{"formula": "ordered Cs0.5Li0.5F", "sg": "I4/mcm", "case": "temperature: 300", "xc": "ML-DFT-r2SCAN", "isotope-pure κ_ph at T = 300 K, averaged over directions (BTE, r2SCAN) [W/mK]": 1.6}
{"formula": "LuMgAsO", "sg": "P4/nmm", "case": "temperature: 300", "xc": "ML-DFT-r2SCAN", "isotope-pure κ_ph at T = 300 K, averaged over directions (BTE, r2SCAN) [W/mK]": 6}
{"formula": "GeTiO3", "sg": "I4/m", "case": "temperature: 300", "xc": "ML-DFT-r2SCAN", "isotope-pure κ_ph at T = 300 K, averaged over directions (BTE, r2SCAN) [W/mK]": 2.8}
{"formula": "BeReN3", "sg": "C2/m", "case": "at 300 K", "xc": "ML-DFT-r2SCAN", "κ_L (isotopically pure) [W/mK]": 19}
{"formula": "BaLaPuO6", "sg": "P-31c", "case": "at 300 K", "xc": "ML-r2SCAN+U", "κ_L (isotopically pure) [W/mK]": 2.4}
{"formula": "BeCdTe2", "sg": "R3m", "xc": "ML-r2SCAN+rVV10", "isotope-pure κ_ph at T = 300 K, averaged over directions (BTE, r2SCAN) [W/mK]": 9}
{"formula": "K4Mg3ZnAs4", "sg": "P-42m", "xc": "ML-DFT-r2SCAN", "isotope-pure κ_ph at T = 300 K, averaged over directions (BTE, r2SCAN) [W/mK]": 2.5}
{"formula": "AgMgAlTe3", "sg": "Cm", "xc": "ML-DFT-r2SCAN", "isotope-pure κ_ph at T = 300 K, averaged over directions (BTE, r2SCAN) [W/mK]": 2.5}